Properties predicted by machine learning for known or invented materials.

Calculations on Al0.375Ga0.625P0.6875Sb0.3125/Sn on Ge(110) with ML-HSE06 with spin–orbit coupling (remark: this method failed a lab check) yield a conduction band offset ΔE<sub>c</sub> (positive if lower in the first layer) of -0.4 eV.

With ML-r²SCAN, we obtain for MoVF (Pnma) a bulk resistivity at room temperature of 47 μΩ-cm.

Calculations on a neutral v<sub>Ti</sub> center in Rh<sub>2</sub>TiSi (P6<sub>3</sub>/mmc) (at the Ti-rich extreme) with ML-r²SCAN yield an energy of formation of 3.0 eV.

With ML-r²SCAN, we obtain for a-Ta<sub>0.46</sub>Ti<sub>0.45</sub>Al<sub>0.09</sub>O<sub>2.185</sub> (remark: a learned potential made the glass) a low-frequency dielectric constant of 21.

With ML-r²SCAN with HSE06 band edges, we obtain for interstitial O in Fe3GaO6 (Ia-3) (remark: further charges may be stable) a (1+/0) level relative to the valence band maximum of 0.9 eV.

With ML-r²SCAN, we obtain for the (210) surface of MgO (Pa-3) a specific surface energy of 1.4 J/m^2.

With ML-r²SCAN, we obtain for Mg3Se4O11 (P-1) a CBM effective mass of 3 m0.

With an ML model of the study of a defect (r²SCAN+rVV10, against HSE06's band edges), we obtain for a Si<sub>Zr</sub> center in ZrSnSe<sub>3</sub> (R-3) (remark: further charges may be stable) a ΔH<sub>f</sub> of the defect at E<sub>F</sub> = E<sub>VBM</sub> + E<sub>g</sub>/2 in its most favorable growth limit of 0.8 eV.

Calculations on amorphous SiO<sub>2</sub>/HfO<sub>2</sub> with a mixed-oxide dipole layer (75% Po, 25% Ga) with ML-r²SCAN (remark: a learned potential made the glass; this method failed a lab check; the HfO2 is largely crystalline) yield a V<sub>t</sub> shift of -0.72 V.

With ML-r²SCAN+rVV10 with HSE06 band edges, we obtain for the cubic SrZrO<sub>3</sub>(100)/ThOTe(001) heterojunction, fit 2 a valence band offset ΔE<sub>v</sub> (positive if lower in the substrate) of -0.4 eV.

With ML-r²SCAN, we obtain for a neutral v<sub>S</sub> center in RbTlHgSbP<sub>4</sub>S<sub>12</sub> (P-4) (at the S-rich extreme) an energy of formation of 0.4 eV.

With an ML model of the study of adsorption in HSE06+D4 (starting from r²SCAN's structures), we obtain for InTi<sub>4</sub>Si<sub>3</sub>Se<sub>4</sub> (001) (P-42m) a ΔE_Cl* (HSE06+D4) of 0.0 eV.